ML-r²SCAN+rVV10 with HSE06 band edges gives a missing selenium atom in GaZrSe3 (#164) (remark: further charges may be stable) a (−1/0) defect level above the top of the valence band of 0.8 eV.
ML-r²SCAN with HSE06 band edges predicts that a palladium substitutional on niobium in Ca4Nb2O9 (#176) (remark: further charges may be stable) has a (−1/0) defect level above the top of the valence band of 1.9 eV.
ML-HSE06 hybrid DFT predicts that a gold substitutional on magnesium in magnesium silicon phosphide (MgSiP2) (#33) (remark: further charges may be stable) has a (−1/0) defect level above the top of the valence band of 0.8 eV.
ML-r²SCAN with HSE06 band edges gives a nitrogen substitutional on oxygen in NaPr(MoO4)2 (#2) (remark: further charges may be stable; 4f levels left out) a (−1/0) defect level above the top of the valence band of 2.3 eV.
ML-DD-RSH-CAM predicts that a germanium-on-phosphorus antisite defect in magnesium germanium phosphide (MgGeP2) (#122) (remark: further charges may be stable) has a (−1/0) defect level above the top of the valence band of 1.2 eV.
ML-r²SCAN+rVV10 with HSE06 band edges gives interstitial H in Cr2Se9 (P-1) (remark: further charges may be stable) a (−1/0) defect level above the top of the valence band of 0.7 eV.
ML-r²SCAN with HSE06 band edges gives an iron substitutional on terbium in M-terbium tantalate (remark: further charges may be stable; 4f levels left out) a (−1/0) defect level above the top of the valence band of 2.8 eV.
ML-r²SCAN with HSE06 band edges predicts that Pb on Bi's site in Ba2Bi2O5 (P21/m) (remark: further charges may be stable) has a (−1/0) defect level above the top of the valence band of 1.2 eV.
ML-r²SCAN with HSE06 band edges predicts that a missing potassium atom in KH2YSi6O15 (#74) (remark: further charges may be stable) has a (−1/0) defect level above the top of the valence band of 1.8 eV.
ML-r²SCAN with HSE06 band edges gives a manganese-on-sulfur antisite defect in MnInCrS4 (#74) (remark: further charges may be stable) a (−1/0) defect level above the top of the valence band of 1.8 eV.
ML-HSE06 hybrid DFT predicts that a gold-on-barium antisite defect in BaSr4Au2O8 (#139) (remark: further charges may be stable) has a (−1/0) defect level above the top of the valence band of 1.4 eV.
ML-r²SCAN with HSE06 band edges predicts that a carbon substitutional on antimony in Pa3Rh3Sb4 (#220) (remark: further charges may be stable) has a (−1/0) defect level above the top of the valence band of 0.2 eV.
ML-r²SCAN+rVV10 with HSE06 band edges predicts that a magnesium substitutional on yttrium in YScSe3 (#12) (remark: further charges may be stable) has a (−1/0) defect level above the top of the valence band of 0.0 eV.
ML-HSE06 hybrid DFT predicts that a chromium substitutional on beryllium in beryllium silicon nitride (BeSiN2) (#33) (remark: further charges may be stable) has a (−1/0) defect level above the top of the valence band of 5.0 eV.
ML-r²SCAN with HSE06 band edges predicts that a gallium substitutional on tin in barium hexafluorostannate (BaSnF6) (#166) (remark: further charges may be stable) has a (−1/0) defect level above the top of the valence band of 2.9 eV.
ML-r²SCAN with HSE06 band edges predicts that a sulfur interstitial in HgAs2S6 (#15) (remark: further charges may be stable) has a (−1/0) defect level above the top of the valence band of 1.8 eV.